Rough figures, taken from calculations and perturbed at random

Cu2O (Pn-3m), 1NN complex of Cl occupying one O site with a vacancy left by a missing Cu atom; approximate HSE06; 0/-1 thermodynamic level (from VBM) 1.33 eV
monoclinic HfO2 (P21/c), extra, interstitial lithium atom beside a sulfur atom occupying an oxygen site; approximate HSE06 (remark: a level of S_O–Li_i may be missing); energy of the +3/+1 transition below the conduction band bottom 4.04 eV
α-Al2O3, nearest-neighbor pair of Y at an Al site and Si in place of one Al atom; approximate HSE06 (remark: Si_Al–Y_Al(-3) may not be converged; some electrons of Si_Al–Y_Al(-3) may be the host's own); transition level above valence band (-1/-3) 7.61 eV
TaN (P-6m2), O hopping via vacancies, WC-type, on N's site, paired with a vacancy of N; approximate r2SCAN; rate-limiting migration barrier (within the (0 0 1) plane) 4.19 eV
Hf0.5Zr0.5O2 in hafnia's polar orthorhombic form, with Hf and Zr in alternate (001) planes, La on Zr's site next to Y on Zr's site; approximate HSE06; neutral binding energy 0.69 eV
ZrSiO4, mobile interstitial Br [+1], zircon-type; approximate r2SCAN; migration barrier (along [0 0 1]) 0.17 eV
A-La2O3, complex of the lanthanum vacancy and a vacant oxygen site; approximate HSE06; binding energy of the -2 complex 0.65 eV
2H-MoS2 (P63/mmc), nearest-neighbor pair of N in place of one S atom and Cl in place of one S atom; approximate HSE06; binding energy (positive if they attract) (between neutral defects) 1.36 eV
Y3Al5O12 (Ia-3d), interstitial Si diffusion, garnet, charge +4; approximate r2SCAN; hopping barrier for long-range diffusion (in all three dimensions) 1.99 eV
silicon, Al on Si's site next to interstitial Cu; approximate HSE06; binding energy for E_F pinned at the valence band's top 0.4 eV
2H-WSe2 (P63/mmc), Se vacancy next to an extra, interstitial H atom; approximate HSE06; neutral-state association energy 1.7 eV
bixbyite Y2O3, vacancy of Y next to interstitial H; approximate HSE06 (remark: the host may rearrange around v_Y–H_i(+2); the host may rearrange around v_Y–H_i(+1)); ε(+2/+1) − E_V 0.63 eV
β-Ga2O3, Be on Ga's site next to interstitial Li; approximate HSE06; pair binding energy for a Fermi level at the host's own trapped hole's level -0.09 eV
rhombohedral LaAlO3, Mg on Al's site next to Sr on La's site; approximate HSE06; binding energy of the neutral pair 0.28 eV
bixbyite In2O3, nearest-neighbour pair of F on the O sublattice and substitutional Mg on the In site; approximate HSE06; ε(+1/0) − E_V 0.49 eV
rock-salt MgO, F_O-V_Mg complex; approximate HSE06; ε(0/-1) referenced to the valence band edge 0.49 eV
monoclinic ZrO2, C in place of one O atom paired with a vacancy on the O site; approximate HSE06; association energy for C_O(-2) + v_O(+1) → C_O–v_O(-1) 1.25 eV
α-quartz SiO2, hydrogen atom at an interstitial site; approximate HSE06; ε(+1/-1) referenced to the valence band edge 5.17 eV
quartz-type GeO2, interstitial H atom adjacent to P at a site normally held by Ge; approximate HSE06 (remark: the host may rearrange around P_Ge–H_i(0)); binding energy (positive if they attract) (between neutral defects) 1.37 eV
wurtzite GaN, nearest-neighbor pair of a P_N substitution and C on the N site; approximate HSE06; binding energy of the neutral pair 0.15 eV
alpha-SnO, In at a Sn site next to Na on the Sn site; approximate HSE06; complex binding energy with E_F at the conduction band's bottom 0.2 eV
LiTaO3 (R3c), interstitial zirconium diffusion, rhombohedral, charge +4; approximate HSE06 (remark: The r2SCAN search in the smaller supercell gave a path whose top lies 0.2 eV above this path's highest saddle in that same cell; In r2SCAN the search met a form with two or more host atoms on other elements' sites, 1.7 eV under the path's top); migration enthalpy (in all three dimensions) 4.44 eV
CuAu-I ordered InGaAs2, nearest-neighbour pair of Sn at a site normally held by In and the H interstitial, an ordered alloy; approximate HSE06; association energy for Sn_In(+1) + H_i(+1) + 2 e⁻ → Sn_In–H_i(0) -0.36 eV
wurtzite AlN (P63mc), substitutional Li on the Al site paired with Li substituting for Al at nearest-neighbour distance; approximate HSE06 (remark: Li_Al–Li_Al can rearrange into a lower defect); transition level above valence band (-2/-3) 1.9 eV